PmPd2Pb (Fm-3m, No. 225), (111) slab / ML-BEEF-vdW, on RPBE's structures / CO adsorption energy (BEEF-vdW): -1.1 eV
Ni (001) bonded to Ta-terminated TaB2 (0001) / ML-r2SCAN+rVV10 (remark: this method failed a lab check) / W_sep: 5.8 J m-2
SrGd2Sb6Mo7O40 (Cccm, No. 66) / ML-r²SCAN / shear modulus: 37 GPa
RbCuSe (P-6m2, No. 187) / ML-r2SCAN+rVV10 / estimated energy band gap: 0.4 eV
Sr3Co3NbSi2O14 (P321, No. 150) / ML-r2SCAN+U / average linear thermal expansivity at T = 300 K: 6 ×10⁻⁶ K⁻¹
Zn2OS (P-4m2, No. 115) / ML-HSE06 / high-frequency dielectric constant: 4.7
ErPt2Ga3 (P6/mmm, No. 191), (10-11) slab / ML-r²SCAN / surface energy γ: 1.3 J m-2
LaAg3P2S8 (C2/c, No. 15) / ML-optB86b-vdW / formation enthalpy: -0.6 eV per atom
TmP5O14 (C2/c, No. 15) / ML-r²SCAN / average electron effective mass: 0.5 m_0
NiSi (001) on top of t-HfO2 (001) / ML-r2SCAN+rVV10 with HSE06 band edges (remark: this method failed a lab check) / Schottky barrier to the conduction band: 1.5 eV
Zr5HgPt2S9 (P-3m1, No. 164) / ML-r2SCAN+rVV10 (remark: without LO-TO splitting) / top zone-centre optical mode: 383 cm-1
crystalline Zr3WC4 on amorphous Al2O3 with 2 O/nm² between them / ML-r²SCAN (remark: a learned potential made the glass) / unrelaxed work of separation: 2.9 J m-2